Surrogate-model predictions

Compound, Case, Theory, Remark, Result
4H-SiC, In on Si's site next to O on C's site, ML-estimated HSE06, shallow levels aren't counted, +1/0 level relative to the VBM 2.58 eV
c-Si, pair made of substitutional vanadium and substitutional Ag, ML-HSE06 hybrid DFT, shallow levels aren't counted, donor level (+1/0) above E_v 0.18 eV
wurtzite AlN, nearest-neighbour pair of the Nb-on-Al substitution and substitutional As on the N site, ML-HSE06, shallow levels aren't counted, transition level above valence band (-1/-2) 5.52 eV